Q: What does ML-r²SCAN give for Mg$_{3}$Be in contact with a-SiO$_{2}$ (remark: a learned potential made the glass)?
A: The unrelaxed W$_{sep}$ is 1.23 J/m2.

Task: estimate the ML-r2SCAN+rVV10 result for Cu$_{3}$Au(111) on rhombohedral perovskite-type LaAlO$_{3}$(10$\bar{1}$4) (remark: this method failed a lab check).
Answer: work of separation 1.04 J/m2

Q: What does ML-r²SCAN give for a ScCu/AlGaN$_{2}$(000$\bar{1}$) Schottky contact?
A: The interfacial energy per unit area (γ$_{int}$) is -0.85 J/m2.

Task: estimate the ML-r²SCAN result for the (101) surface of DyNi2Ge2 [I4/mmm].
Answer: work function Φ 3.58 eV

Q: What does ML-r²SCAN give for MgNiGe3 [P1]?
A: The plasma energy is 3.98 eV.

Task: estimate the ML-r2SCAN+rVV10 result for a (211)-oriented AsBr6Cs2Mn surface [Fm-3m].
Answer: ionization potential (IP) 5.89 eV

Task: estimate the ML-r²SCAN result for a Mo$_{3}$Si/AlGaN$_{2}$(0001) Schottky contact.
Answer: interfacial energy per unit area (γ$_{int}$) 1.84 J/m2

Task: estimate the ML model of a dielectric-dependent hybrid+SOC result for LaAl0.5Sc0.5O3/SrHf0.5Sn0.5O3 on BiScO3(001) (remark: this method failed a lab check).
Answer: conduction band offset ΔE$_{c}$ (positive if lower in LaAl$_{0.5}$Sc$_{0.5}$O$_{3}$) 0.00 eV

Task: estimate the ML-HSE06+D3 result for IrRuSe4 [P-1] (remark: without LO-TO splitting).
Answer: maximum zone-center phonon frequency (no LO-TO splitting) 289 cm^-1

Task: estimate the ML-r2SCAN+rVV10 with HSE06 band edges result for monolayer PtS2 on Pd(110) (remark: this method failed a lab check).
Answer: barrier height Φ$_{Bn}$ 1.22 eV

Task: estimate the ML-r²SCAN result for amorphous zirconium-cobalt-tungsten (61 at.% Zr, 33 at.% Co and 6 at.% W) (remark: a learned potential made the glass; the modulus is about 15% above a fully relaxed glass's).
Answer: elastic modulus (E) 81 GPa

Task: estimate the ML model of a dielectric-dependent hybrid+SOC result for NaTaO3/NaTa0.5Sb0.5O3 on LSAT(001) (remark: this method failed a lab check).
Answer: valence band offset ΔE$_{v}$ (positive if lower in NaTa$_{0.5}$Sb$_{0.5}$O$_{3}$) 0.37 eV